Values estimated by a neural network for possibly hypothetical materials:

Formula & Symmetry & Case & Method & Result \\
\hline
Be6ZnFeO8 & Cmmm & - & ML-r2SCAN+U & hole mass 17.5 m_e \\
K$_{3}$MnO$_{4}$ & I$\bar{4}$2m, No. 121 & - & ML-r2SCAN+U & hole mass 7.4 m_e \\
Mn$_{2}$O$_{5}$W & Immm, No. 71 & - & ML-r2SCAN+U & hole mass 2.52 m_e \\
F$_{9}$MgSn$_{2}$ & P$\bar{1}$, No. 2 & - & ML-r2SCAN meta-GGA & hole mass 3.8 m_e \\
Cl$_{4}$FeTl & P4/m, No. 83 & - & ML-r2SCAN meta-GGA & hole mass 3.21 m_e \\
Cd$_{3}$Na$_{3}$P$_{17}$ & P3, No. 143 & carriers: both & ML-HSE06 with spin-orbit coupling where it matters, averaged at 300 K & mean hole mass in HSE06 1.09 mₑ \\
CsO$_{5}$SV & P2$_{1}$, No. 4 & - & ML-r2SCAN meta-GGA & hole mass 13.8 m_e \\
BaW3O10 & P21/c & - & ML-r2SCAN meta-GGA & hole mass 5.5 m_e \\
K$_{2}$PdSSe$_{2}$ & R$\bar{3}$c, No. 167 & - & ML-r2SCAN+rVV10 & hole mass 1.74 m_e \\
HLiRb$_{2}$S$_{2}$ & Ibam, No. 72 & - & ML-r2SCAN+rVV10 & hole mass 2.17 m_e \\
C11H8AgN5O3 & P-1 & - & ML-r2SCAN+rVV10 & hole mass 8.3 m_e \\
MgOSe$_{2}$Zn$_{2}$ & Cmc2$_{1}$, No. 36 & - & ML-HSE06 with spin-orbit coupling where it matters, averaged at 300 K, over all directions & mean hole mass in HSE06 0.99 mₑ \\